Estimated by a model fitted to DFT

## VTc(100)/Tm(0001) junction
surrogate r2SCAN+rVV10 results
ideal work of separation: 4 J/m²

## film of Al(111) on Sc2Si2O7(110)
surrogate r2SCAN+rVV10 results
remark: this method failed a lab check: a work of adhesion's change between two substrates
ideal work of separation: 0.74 J/m²

## P213 CoSi(110) on R-3m KDyS2(10-14)
surrogate r2SCAN+rVV10 results
remark: this method failed a lab check: work of separation
ideal work of separation: 0.86 J/m²

## R-3m As(0001) on Fm-3m GeTe(111)
surrogate r2SCAN+rVV10 results
remark: this method failed a lab check: work of separation
ideal work of separation: 0.35 J/m²

## Pnma FeB(001) on C2/c Ta6S(10-1)
surrogate r2SCAN+rVV10 results
ideal work of separation: 3.54 J/m²

## monoclinic MoO2(100)/Mo(110) junction
surrogate r2SCAN+rVV10 results
ideal work of separation: 2.62 J/m²

## P4/nmm BaHI(001) on F-43m ScPtSb(110)
surrogate r2SCAN+rVV10 results
ideal work of separation: 0.33 J/m²

## Fd-3m ScNi2(111) on Fm-3m PaAs(100)
surrogate r2SCAN+rVV10 results
ideal work of separation: 3.22 J/m²

## SrCl2(110)/SrTiO3(110) junction
surrogate r2SCAN+rVV10 results
ideal work of separation: 0.61 J/m²

## film of Fe(110) on polar orthorhombic hafnia-structured ZrO2(210)
surrogate r2SCAN+rVV10 results
remark: this method failed a lab check: a work of adhesion's change between two substrates
ideal work of separation: 1.41 J/m²

## Cu2HgSiSe4(110)/YVO4(110) junction
surrogate r2SCAN+rVV10 results
ideal work of separation: 0.48 J/m²

## YCu5(10-10)/InBi(001) junction
surrogate r2SCAN+rVV10 results
ideal work of separation: 1.29 J/m²

## cubic La(111)/rhombohedral Ga2O3(0001) junction
surrogate r2SCAN+rVV10 results
remark: this method failed a lab check: work of separation
ideal work of separation: 2.6 J/m²

## PbO(100)/AlPO4(10-10) junction
surrogate r2SCAN+rVV10 results
ideal work of separation: 0.4 J/m²

## YB12(110)/CrB(010) junction
surrogate r2SCAN+rVV10 results
ideal work of separation: 4.72 J/m²

## rhombohedral Al2O3(11-23)/CaCO3(10-14) junction
surrogate r2SCAN+rVV10 results
ideal work of separation: 1.46 J/m²